Approximate values from a learned model for possibly hypothetical materials (not first-principles results):

Task: estimate the ML-r2SCAN meta-GGA result for glassy Hf-W-O (cation ratio Hf:W = 57:43) (remark: a learned potential made the glass).
Answer: static dielectric constant ε<sub>0</sub> 13

Task: estimate the ML-r2SCAN meta-GGA result for glassy Sn-Ga-W-O (cation ratio Sn:Ga:W = 54:24:22) (remark: a learned potential made the glass).
Answer: static dielectric constant ε<sub>0</sub> 13

Q: What does ML-r2SCAN meta-GGA give for glassy Nb-doped TiO<sub>2</sub> (21 cation % Nb) (remark: a learned potential made the glass)?
A: The static dielectric constant ε<sub>0</sub> is 31.

Q: What does ML-r2SCAN meta-GGA give for amorphous Pb72Ta21P7 oxide (remark: a learned potential made the glass)?
A: The static dielectric constant ε<sub>0</sub> is 21.

Task: estimate the ML-r2SCAN meta-GGA result for glassy hafnium-boron-hydrogen (7 at.% Hf, 56 at.% B and 37 at.% H, mass density 1.876 g cm⁻³) (remark: a learned potential made the glass).
Answer: static dielectric constant ε<sub>0</sub> 11

Task: estimate the ML-r2SCAN meta-GGA result for amorphous In58Sn20Zn15Ga7 oxide (remark: a learned potential made the glass).
Answer: static dielectric constant ε<sub>0</sub> 15

Q: What does ML-r2SCAN meta-GGA give for amorphous In66W20Sn14 oxide (remark: a learned potential made the glass)?
A: The static dielectric constant ε<sub>0</sub> is 16.

Task: estimate the ML-r2SCAN meta-GGA result for glassy hafnium-arsenic-tellurium (31 at.% Hf, 49 at.% As and 20 at.% Te) (remark: a learned potential made the glass).
Answer: static dielectric constant ε<sub>0</sub> 21

Q: What does ML-r2SCAN meta-GGA give for amorphous P38In36Zn26 oxide (remark: a learned potential made the glass)?
A: The static dielectric constant ε<sub>0</sub> is 10.

Q: What does ML-r2SCAN meta-GGA give for glassy aluminum-tellurium-selenium (26 at.% Al, 53 at.% Te and 21 at.% Se) (remark: a learned potential made the glass)?
A: The static dielectric constant ε<sub>0</sub> is 15.

Q: What does ML-r2SCAN meta-GGA give for glassy Al-Si-Hf-O (cation ratio Al:Si:Hf = 63:31:6) (remark: a learned potential made the glass)?
A: The static dielectric constant ε<sub>0</sub> is 7.4.

Task: estimate the ML-r2SCAN meta-GGA result for glassy Ti-Ta-Ba-O (cation ratio Ti:Ta:Ba = 52:35:13) (remark: a learned potential made the glass).
Answer: static dielectric constant ε<sub>0</sub> 23

Task: estimate the ML-r2SCAN meta-GGA result for glassy Ga-Sn-Si-O (cation ratio Ga:Sn:Si = 48:27:25) (remark: a learned potential made the glass).
Answer: static dielectric constant ε<sub>0</sub> 10

Q: What does ML-r2SCAN meta-GGA give for amorphous Zr68Se19Si13 oxide (remark: a learned potential made the glass)?
A: The static dielectric constant ε<sub>0</sub> is 17.

Q: What does ML-r2SCAN meta-GGA give for amorphous Ir67Bi33 oxide (remark: a learned potential made the glass)?
A: The static dielectric constant ε<sub>0</sub> is 19.

Task: estimate the ML-r2SCAN meta-GGA result for a-HfMgSiOxNy (Hf:Mg:Si = 82:11:7, O:N = 57:43) (remark: a learned potential made the glass).
Answer: static dielectric constant ε<sub>0</sub> 22

Q: What does ML-r2SCAN meta-GGA give for glassy germanium-antimony-sulfur (11 at.% Ge, 47 at.% Sb and 42 at.% S) (remark: a learned potential made the glass)?
A: The static dielectric constant ε<sub>0</sub> is 24.

Q: What does ML-r2SCAN meta-GGA give for glassy Si<sub>33.9</sub>B<sub>6.5</sub>O<sub>23.9</sub>N<sub>35.8</sub> (remark: a learned potential made the glass)?
A: The static dielectric constant ε<sub>0</sub> is 6.3.

Q: What does ML-r2SCAN meta-GGA give for glassy Al-B-Na-Si-O (cation ratio Al:B:Na:Si = 55:26:14:5) (remark: a learned potential made the glass)?
A: The static dielectric constant ε<sub>0</sub> is 6.4.

Q: What does ML-r2SCAN meta-GGA give for glassy germanium-silicon-selenium (21 at.% Ge, 15 at.% Si and 64 at.% Se) (remark: a learned potential made the glass)?
A: The static dielectric constant ε<sub>0</sub> is 8.

Task: estimate the ML-r2SCAN meta-GGA result for amorphous B30W29Bi24Ti17 oxide (remark: a learned potential made the glass).
Answer: static dielectric constant ε<sub>0</sub> 14

Task: estimate the ML-r2SCAN meta-GGA result for glassy Si<sub>19.5</sub>La<sub>16.3</sub>Al<sub>4.9</sub>O<sub>36.2</sub>N<sub>23.1</sub> (remark: a learned potential made the glass).
Answer: static dielectric constant ε<sub>0</sub> 16

Q: What does ML-r2SCAN meta-GGA give for glassy Si-B-Ge-Li-O (cation ratio Si:B:Ge:Li = 55:26:11:8) (remark: a learned potential made the glass)?
A: The static dielectric constant ε<sub>0</sub> is 4.3.

Task: estimate the ML-r2SCAN meta-GGA result for amorphous Hf59Ti41 oxide (remark: a learned potential made the glass).
Answer: static dielectric constant ε<sub>0</sub> 23